# Predictions of a model fitted to DFT for real and hypothetical materials

Al3Ga2Te5Br3Cl2 (P63/mmc) was studied in ML-r2SCAN+rVV10, where its mean electron effective mass equals 0.48 m_e.
Be2GaPN4 (Pmn21, No. 31) was studied in ML-HSE06, where its estimated band gap equals 6.01 eV.
Within ML-r2SCAN, La2Hf2O7 (lanthanum hafnate) (Cmc21, No. 36) is found to have a mean electron effective mass of 2.07 m_e.
amorphous Si39Mg38Ta23 oxynitride with 22% N was studied in ML-r2SCAN (remark: a learned potential made the glass), where its formation energy equals -2.49 eV/atom.
Within ML-r2SCAN, a (0001)-oriented Tl3Ce3PaS8 surface (R-3m, No. 166) is found to have an ionization energy of 3.04 eV.
Within ML-r2SCAN, LuCo4C4 (P42/n, No. 86) is found to have a bulk modulus of 223 GPa.
a Rh3Fe/SiO2 stack was studied in ML-r2SCAN (remark: a learned potential made the glass; this method failed a lab check), where its effective work function equals 4.61 eV.
Within ML-r2SCAN+rVV10, ZrNbSe4 in bilayer form (remark: this method failed a lab check) is found to have a work of separation of 0.339 J/m².
iron-titanium-boron-phosphorus amorphous alloy (41 at.% Fe, 31 at.% Ti, 13 at.% B and 15 at.% P) was studied in ML-r2SCAN (remark: a learned potential made the glass), where its formation energy equals -0.35 eV/atom.
Within ML-HSE06, C vacancy in C24H16N2 (P-1) (remark: further charges may be stable) is found to have a transition level above valence band (+1/0) of 0.02 eV.
amorphous Y-doped Ta2O5 (14 cation % Y) was studied in an ML model of a learned potential, where its density equals 6.09 g/cm³.
Sb3SeBr4F3 (P3m1, No. 156) was studied in ML-r2SCAN+rVV10, where its hole mass equals 2.42 m_e.
An isolated Si impurity in fcc copper was studied in ML-r2SCAN, where its heat of solution from its element equals -0.22 eV.
Within ML-r2SCAN, Sc2(PtN2)3 (R-3c, No. 167) (remark: without LO-TO splitting) is found to have a highest zone-center phonon frequency of 824 cm-1.
Within an ML model of a dielectric-dependent hybrid + spin-orbit coupling, the junction between β-Al0.25In0.5Ga1.25O3 and β-Ga1.5In0.5O3, pseudomorphic on β-In0.5Ga1.5O3(010) (remark: this method failed a lab check) is found to have an electron barrier from the first layer into the second of -0.18 eV.
N on O's site in Na5VO5 (Pbcm) was studied in ML-r2SCAN with HSE06 band edges (remark: further charges may be stable), where its transition level above valence band (0/-1) equals 2.10 eV.